Estimates, from a fitted model

Columns: ML-estimated elastic constant C12 [GPa]; ML-estimated bulk modulus [gigapascals]
CaCo0.2Nb0.8O3: 104, 150
Mo3Sb5.83Te1.17: 74, 110
YSn: 34.2, 69
FeGd2O4: 113, 140
YbGe6: 32.1, 74
Cu0.15Ni0.85: 144, 180
InIr: 175, 180
Ca0.081Mg0.069Al1.9V0.6Fe2.925Si2.4O12: 111, 170
LaSe0.99S0.01F: 70, 90
Mg0.13Nb0.87PbO3 (#221): 80, 110
K2GeTi3O9: 80, 110
Rb2AgBiCl6 (#225): 20.8, 27
ScVMo: 96, 130
Ti3N4: 136, 250
Si3Sb7: 24.4, 43
NaPd2Au6: 117, 140
Cu3Al2Si3O12: 108, 160
ZrHf0.752La0.188: 60, 80
Au3Sr: 64, 78
Cd2Ge: 38.1, 59
Pb0.59Sn0.41O: 56, 28
Ni2Ge: 153, 180
Y2FeO4: 112, 140
Eu5Si3 (#140): 22.3, 38